C49-type TiSi2(111) with a Ca(111) overlayer was studied in ML-r2SCAN+rVV10 (remark: this method failed a lab check), where its interfacial cleavage energy equals 2.00 J/m^2.
Within ML-r2SCAN+rVV10, Li2CO3(001) with a Sb(0001) overlayer (remark: this method failed a lab check) is found to have an interfacial cleavage energy of 0.21 J/m^2.
Within ML-r2SCAN+rVV10, CoSi(110) with a Na(110) overlayer (remark: this method failed a lab check) is found to have an interfacial cleavage energy of 1.46 J/m^2.
B2O3(01−11) with a Li(110) overlayer was studied in ML-r2SCAN+rVV10 (remark: this method failed a lab check), where its interfacial cleavage energy equals 0.56 J/m^2.
Os(0001) on N-ended TaN(0001) (tungsten carbide structure) was studied in ML-r2SCAN+rVV10 (remark: this method failed a lab check), where its interfacial cleavage energy equals 3.75 J/m^2.
BaO-terminated BaSnO3(001) with an Os(0001) overlayer was studied in ML-r2SCAN+rVV10 (remark: this method failed a lab check), where its interfacial cleavage energy equals 0.75 J/m^2.
WSi2(001) with an Ir(111) overlayer was studied in ML-r2SCAN+rVV10 (remark: this method failed a lab check), where its interfacial cleavage energy equals 4.97 J/m^2.
RuO2(101) with a Cr(110) overlayer was studied in ML-r2SCAN+rVV10 (remark: this method failed a lab check), where its interfacial cleavage energy equals 4.24 J/m^2.
Ag(001) on HfSi2(101) (C49 structure) was studied in ML-r2SCAN+rVV10 (remark: this method failed a lab check), where its interfacial cleavage energy equals 2.12 J/m^2.
Within ML-r2SCAN+rVV10, Ir(111) on KBr(001) (rock salt structure) (remark: this method failed a lab check) is found to have an interfacial cleavage energy of 0.50 J/m^2.
Y2SiO5(−111) with a Nb(110) overlayer was studied in ML-r2SCAN+rVV10 (remark: this method failed a lab check), where its interfacial cleavage energy equals 1.51 J/m^2.
Pd(001) on TiN(001) (rock salt structure) was studied in ML-r2SCAN+rVV10 (remark: this method failed a lab check), where its interfacial cleavage energy equals 2.82 J/m^2.
Mo2C(101) with a Bi(0001) overlayer was studied in ML-r2SCAN+rVV10 (remark: this method failed a lab check), where its interfacial cleavage energy equals 1.73 J/m^2.
Within ML-r2SCAN+rVV10, KBr(001) with a Co(0001) overlayer (remark: this method failed a lab check) is found to have an interfacial cleavage energy of 0.45 J/m^2.
Pt(001) on TiSi-ended Ti5Si3(0001) (Mn5Si3 structure) was studied in ML-r2SCAN+rVV10 (remark: this method failed a lab check), where its interfacial cleavage energy equals 5.34 J/m^2.
Zr-terminated ZrB2(0001) with a Rh(001) overlayer was studied in ML-r2SCAN+rVV10 (remark: this method failed a lab check), where its interfacial cleavage energy equals 6.07 J/m^2.
HfSi2(111) with an Au(001) overlayer was studied in ML-r2SCAN+rVV10 (remark: this method failed a lab check), where its interfacial cleavage energy equals 2.52 J/m^2.
WSi2(101) with a Ca(111) overlayer was studied in ML-r2SCAN+rVV10 (remark: this method failed a lab check), where its interfacial cleavage energy equals 2.51 J/m^2.
InTaO4(010) with a Ca(111) overlayer was studied in ML-r2SCAN+rVV10 (remark: this method failed a lab check), where its interfacial cleavage energy equals 2.45 J/m^2.
V(110) on B-ended ZrB2(0001) (aluminium diboride structure) was studied in ML-r2SCAN+rVV10 (remark: this method failed a lab check), where its interfacial cleavage energy equals 6.59 J/m^2.
Within ML-r2SCAN+rVV10, quartz-type SiO2(0001) with a NiAl(110) overlayer (remark: this method failed a lab check) is found to have an interfacial cleavage energy of 0.25 J/m^2.
Pb(001) on Hf-ended SrHfO3(101) (orthorhombic perovskite structure) was studied in ML-r2SCAN+rVV10 (remark: this method failed a lab check), where its interfacial cleavage energy equals 0.58 J/m^2.
LaAlO3(10−14) with a Ni(111) overlayer was studied in ML-r2SCAN+rVV10 (remark: this method failed a lab check), where its interfacial cleavage energy equals 1.47 J/m^2.
Within ML-r2SCAN+rVV10, WO2(111) with an Al(111) overlayer (remark: this method failed a lab check) is found to have an interfacial cleavage energy of 1.68 J/m^2.